# A fitted model's guesses for known or invented materials (not simulated directly)

Within ML-r2SCAN+rVV10, the interchange of one Au atom and one Si atom in Ag2AuSiS4 (space group I-42m, #121) (charge: 0) is found to have an energy to exchange two nearby atoms of 1.5 eV. Within an ML model of a dielectric-dependent hybrid with spin–orbit coupling, LaInO3/PbTiO3 on NdGaO3(001) (remark: this method failed a lab check) is found to have an electron barrier from the first layer into the second of -1.8 eV. glassy Si0.65La0.35O1.35N0.317 was studied in ML-r2SCAN (remark: a learned potential made the glass), where its formation energy equals -2.8 eV/atom. the K3Al3Zr4SiO16(001) surface (space group P-42m, #111) was studied in ML-r2SCAN, where its surface energy equals 0.8 J/m². Within ML-r2SCAN, the Lu4SbTi3O12(1-12) surface (space group P-1, #2) is found to have an ionization potential of 3.6 eV. the interface of In0.9375Ga0.0625As0.9375Sb0.0625 with In0.8125Ga0.1875As0.375P0.625, coherently strained to (001)-oriented InP was studied in ML-HSE06 with spin–orbit coupling (remark: this method failed a lab check), where its hole barrier from the first layer into the second equals 0.5 eV. amorphous Ba0.7Si0.3O1.3 on GaN was studied in ML-r2SCAN with hybrid band edges (remark: a learned potential made the glass; this method failed a lab check), where its electron barrier equals 1.7 eV. TaV7O8 (space group R32, #155) was studied in ML-r2SCAN+U, where its bulk modulus equals 187 GPa. V2Tc2TeO11 (space group P21) was studied in ML-r2SCAN+U (remark: without LO-TO splitting), where its top optical phonon equals 1013 cm⁻¹. Within ML-r2SCAN, Ba2Cu2GaF12 (space group I4/m, #87) (remark: without LO-TO splitting) is found to have a top optical phonon of 575 cm⁻¹. Within ML-r2SCAN, spodumene (LiAlSi2O6) is found to have a mean lattice thermal conductivity with one isotope of each element at 300 K by the Boltzmann equation in r2SCAN of 5 W/(m K). The interchange of one Sn atom and one Li atom in NaLi2Sn (space group Fm-3m, #225) (charge: 0) was studied in ML-r2SCAN, where its energy to exchange two nearby atoms equals 1.3 eV. Y3Ag4 (space group R-3, #148) was studied in ML-r2SCAN, where its estimated band gap equals 0.0 eV. Te-site Sb (Sb(Te)) in Cd7ZnTe8 (space group F-43m, #216) was studied in an ML model of the study of a defect (r2SCAN+rVV10, against HSE06's band edges) (remark: further charges may be stable), where its defect's formation energy in mid-gap, under the growth that favours it equals 0.6 eV. a cubic Mo(110)/orthorhombic BaMgF4(010) Schottky contact, fit 2 was studied in ML-r2SCAN+rVV10 with HSE06 band edges (remark: this method failed a lab check), where its electron barrier equals 2.6 eV. Within ML-r2SCAN, V as a dilute alloying solute in Sn (space group P63/mmc, #194) is found to have a heat of solution from its element of 1.4 eV. Os(0001) on LaScO3(010) (orthorhombic perovskite structure) was studied in ML-r2SCAN+rVV10 (remark: this method failed a lab check), where its work of separation equals 1.4 J/m². Within ML-r2SCAN and r2SCAN+rVV10, CdCP3H6I3 (space group Cc) is found to have a static permittivity of 6.0. A dilute Sr solute in Mo (space group P6/mmm) was studied in ML-r2SCAN, where its heat of solution from its element equals 4.9 eV. Within ML-HSE06, the Mg2Be2TeSe3(021) surface (space group C2, #5) (from the bulk band edges) is found to have an ionization potential of 6.4 eV. the interface of SrSnO3 with PbHfO3, coherently strained to (001)-oriented BaHf0.75Ti0.25O3 was studied in an ML model of a dielectric-dependent hybrid with spin–orbit coupling (remark: this method failed a lab check), where its electron barrier from the first layer into the second equals 0.7 eV. the Zr2VC3(131) surface (space group C2/m, #12) was studied in ML-RPBE, where its adsorption energy of OH by RPBE equals -0.3 eV. Within ML-r2SCAN, amorphous silicon aluminum boron niobium oxide (Si0.73Al0.2B0.04Nb0.03O1.895) (remark: a learned potential made the glass) is found to have a static dielectric constant of 4.4. Within ML-r2SCAN+U and HSE06, Mg3FeO4 (space group Cmce, #64) is found to have a static permittivity of 11. BaCa3Cu8Sn4Te16 (space group P-1, #2) (temp. 300 K) was studied in ML-r2SCAN+rVV10, where its isotopically pure lattice thermal conductivity equals 0.5 W/(m K). Ca2YScO5 (space group Cmc21, #36) was studied in ML-HSE06, where its electronic permittivity equals 3.7. Within ML-r2SCAN+rVV10, cubic NiAl(110) on top of trigonal Te(10-10) (remark: this method failed a lab check) is found to have a work of separation of 1.3 J/m². the SnSiO4(100) surface (space group Cmcm, #63) was studied in ML-r2SCAN, where its ionization potential equals 8.1 eV. Within ML-r2SCAN, NaSbS3 (space group Cmc21, #36) is found to have an electronic permittivity by r2SCAN of 6.5. CaY2Ni4Al2 (space group C2/m, #12) was studied in ML-r2SCAN, where its energy of formation equals -0.5 eV per atom. Within an ML model of the study of a defect (r2SCAN, against HSE06's band edges), a H interstitial defect (H(i)) in CsPaB2O6 (space group Pmn21, #31) (remark: further charges may be stable) is found to have a defect's formation energy in mid-gap, under the growth that favours it of 0.5 eV. Within ML-HSE06 with spin–orbit coupling, In0.3125Ga0.6875As0.75P0.25/In0.125Al0.875As on Ge(110) (remark: this method failed a lab check) is found to have a hole barrier from the first layer into the second of 0.4 eV.